Surrogate-model predictions

{"compound": "diamond cubic Si", "space_group": "Fd-3m", "system": "Pd on Si's site next to Pt on Si's site", "method": "estimated HSE", "binding energy (neutral defects, isolated defects minus complex) [eV]": 1.22}
{"compound": "wurtzite AlN", "space_group": "P63mc", "system": "Fe on Al's site next to interstitial K", "method": "ML-predicted HSE", "binding energy (n-type limit, E_F = E_c, isolated defects minus complex) [eV]": 0.93}
{"compound": "cubic boron nitride", "system": "Na_B–W_B complex", "method": "ML-estimated HSE", "binding energy (Na_B (q = -2) + W_B (q = +2) → (Na_B–W_B) (q = 0), isolated defects minus complex) [eV]": 2.99}
{"compound": "hexagonal lanthanum oxide", "system": "I_O–K_i complex", "method": "surrogate HSE", "binding energy (I_O (q = +3) + K_i (q = +1) → (I_O–K_i) (q = +4), isolated defects minus complex) [eV]": -0.16}
{"compound": "alpha-quartz silica", "space_group": "#154", "system": "As_Si–Sc_Si complex", "method": "ML-HSE", "binding energy (n-type limit, E_F = E_c, isolated defects minus complex) [eV]": -0.52}
{"compound": "cubic indium oxide", "system": "Be_In–Sc_In complex", "method": "surrogate HSE", "binding energy (neutral defects, isolated defects minus complex) [eV]": 0.18}
{"compound": "4H-SiC", "space_group": "P63mc", "system": "interstitial N next to interstitial Na", "method": "ML-HSE", "binding energy (N_i (q = +1) + Na_i (q = +1) → (N_i–Na_i) (q = +2), isolated defects minus complex) [eV]": 0.07}
{"compound": "anatase TiO2", "space_group": "I41/amd", "system": "Cl on O's site next to Sr on Ti's site", "method": "ML-predicted HSE", "binding energy (Cl_O (q = +1) + Sr_Ti (q = -2) → (Cl_O–Sr_Ti) (q = -1), isolated defects minus complex) [eV]": 0.39}
{"compound": "InGaZnO4 (IGZO)", "space_group": "#10", "system": "Si_O–Na_i complex, alloy with ordered site occupancy", "method": "ML-estimated HSE", "binding energy (Si_O (q = +2) + Na_i (q = +1) → (Si_O–Na_i) (q = +3), isolated defects minus complex) [eV]": -0.36}
{"compound": "monoclinic zirconia", "space_group": "#14", "system": "Ba_Zr–Ta_Zr complex", "method": "estimated HSE", "binding energy (Ba_Zr (q = +1) + Ta_Zr (q = +1) → (Ba_Zr–Ta_Zr) (q = +2), isolated defects minus complex) [eV]": 0.07}
{"compound": "cubic diamond (carbon)", "system": "Be_C–Se_C complex", "method": "surrogate HSE", "binding energy (Be_C (q = -1) + Se_C (q = +2) → (Be_C–Se_C) (q = +1), isolated defects minus complex) [eV]": 4.05}
{"compound": "MgO", "space_group": "Fm-3m", "system": "Mg on O's site next to interstitial H", "method": "estimated HSE", "binding energy (Mg_O (q = 0) + H_i (q = -1) → (Mg_O–H_i) (q = -1), isolated defects minus complex) [eV]": 2.64}
{"compound": "ZnO (zinc oxide)", "system": "Re_Zn–S_O complex", "method": "estimated HSE", "binding energy (p-type limit, E_F = E_v, isolated defects minus complex) [eV]": -0.31}
{"compound": "β-Ga2O3", "space_group": "C2/m", "system": "Na on Ga's site next to interstitial Na", "method": "ML-estimated HSE", "binding energy (E_F = E_v + E_g/2, isolated defects minus complex) [eV]": 1.33}
{"compound": "polar orthorhombic hafnium oxide", "space_group": "#29", "system": "S_O–W_Hf complex", "method": "ML-predicted HSE", "binding energy (neutral defects, isolated defects minus complex) [eV]": 0.7}
{"compound": "2H-WS2", "space_group": "P63/mmc", "system": "interstitial Cl next to interstitial Cu", "method": "estimated HSE", "binding energy (n-type limit, E_F = E_c, isolated defects minus complex) [eV]": 0.65}
{"compound": "C-type scandium oxide", "system": "La_Sc–W_Sc complex", "method": "ML-predicted HSE", "binding energy (La_Sc (q = 0) + W_Sc (q = +1) → (La_Sc–W_Sc) (q = +1), isolated defects minus complex) [eV]": 0.23}
{"compound": "cuprite cuprous oxide", "system": "Mo_Cu–Sc_Cu complex", "method": "ML-estimated HSE", "binding energy (Mo_Cu (q = 0) + Sc_Cu (q = +1) → (Mo_Cu–Sc_Cu) (q = +1), isolated defects minus complex) [eV]": 0.38}
{"compound": "bromellite (beryllium oxide)", "system": "V_O–Cu_i complex", "method": "ML-estimated HSE", "binding energy (V_O (q = 0) + Cu_i (q = 0) → (V_O–Cu_i) (q = 0), isolated defects minus complex) [eV]": 2.99}
{"compound": "HfSiO4 (hafnium silicate)", "space_group": "#141", "system": "Mg_Si–Sc_Si complex", "method": "ML-predicted HSE", "binding energy (Mg_Si (q = 0) + Sc_Si (q = -1) → (Mg_Si–Sc_Si) (q = -1), isolated defects minus complex) [eV]": 0.49}
{"compound": "sapphire (alumina)", "system": "Si_Al–Mn_i complex", "method": "ML-HSE", "binding energy (Si_Al (q = +1) + Mn_i (q = +4) → (Si_Al–Mn_i) (q = +5), isolated defects minus complex) [eV]": -1.38}
{"compound": "HfZrO4", "space_group": "Pc", "system": "Al on Hf's site next to interstitial K, an ordered alloy", "method": "ML-predicted HSE", "binding energy (Al_Hf (q = 0) + K_i (q = +1) → (Al_Hf–K_i) (q = +1), isolated defects minus complex) [eV]": 0.61}
{"compound": "wurtzite GaN", "space_group": "P63mc", "system": "Br on N's site next to Hf on Ga's site", "method": "ML-HSE", "binding energy (Br_N (q = 0) + Hf_Ga (q = +1) → (Br_N–Hf_Ga) (q = +1), isolated defects minus complex) [eV]": 0.19}
{"compound": "zinc blende ZnS", "space_group": "#216", "system": "Nb_Zn–Mn_i complex", "method": "ML-estimated HSE", "binding energy (Nb_Zn (q = -1) + Mn_i (q = 0) → (Nb_Zn–Mn_i) (q = -1), isolated defects minus complex) [eV]": 0.9}